ML estimates for real and hypothetical materials (not simulated directly).

Bi2BeTa2O9 (Cc), interstitial H; an ML model of the study of a defect (r2SCAN, against HSE06's band edges) (remark: further charges may be stable); defect's formation energy in mid-gap, under the growth that favours it 0.16 eV